Properties predicted by machine learning for possibly hypothetical materials (not calculations)

Calculations on the tungsten monoboride (001)/lead bromide (001) interface with ML-r²SCAN+rVV10 yield an interface dipole (ID) of 0.43 eV. With ML-r²SCAN+rVV10, we obtain for the HfRu (100)/dicalcium germanide (100) interface, coincidence cell 2 an interface dipole (ID) of 2.12 eV. With ML-r²SCAN+rVV10, we obtain for the aluminum phosphide (110)/barium hexafluorogermanate (01-12) interface an interface dipole (ID) of 1.22 eV. Calculations on the titanium trisulfide (101)/sodium bifluoride (11-20) interface, coincidence cell 3 with ML-r²SCAN+rVV10 yield an interface dipole (ID) of 0.26 eV. With ML-r²SCAN+rVV10, we obtain for the indium arsenide (111)A/phosphorus pentoxide (100) interface an interface dipole (ID) of 0.32 eV. With ML-r²SCAN+rVV10, we obtain for the YRh2 (100)/SrGd2O4 (101) interface an interface dipole (ID) of 1.39 eV. Calculations on the tungsten trioxide (001)/strontium orthovanadate (01-15) interface, coincidence cell 2 with ML-r²SCAN+rVV10 yield an interface dipole (ID) of 0.63 eV. With ML-r²SCAN+rVV10, we obtain for Pbcn MgNb2O6(100) on P-3m1 CaCd2P2(0001) an interface dipole (ID) of -1.48 eV. Calculations on the aluminum arsenide (110)/CsAuCl3 (001) interface with ML-r²SCAN+rVV10 yield an interface dipole (ID) of 0.82 eV. Calculations on the titanium diselenide (0001)/CsAgO (110) interface with ML-r²SCAN+rVV10 yield an interface dipole (ID) of 2.58 eV. With ML-r²SCAN+rVV10, we obtain for P41212 SiO2(101) on Fddd Ag2SO4(001), fit 2 an interface dipole (ID) of 1.98 eV. With ML-r²SCAN+rVV10, we obtain for the Na3OCl (100)/SrP (10-10) interface an interface dipole (ID) of -0.68 eV. Calculations on I4/mcm TlInSe2(211) on F-43m ZnS(110) with ML-r²SCAN+rVV10 yield an interface dipole (ID) of -0.58 eV. With ML-r²SCAN+rVV10, we obtain for the zirconium carbide (100)/zinc chromite (100) interface an interface dipole (ID) of -1.66 eV. Calculations on the gallium antimonide (111)B/trigonal germanium dioxide (10-11) interface with ML-r²SCAN+rVV10 yield an interface dipole (ID) of -1.53 eV. With ML-r²SCAN+rVV10, we obtain for the Th3Sb4 (110)/boron arsenide (110) interface an interface dipole (ID) of -0.74 eV.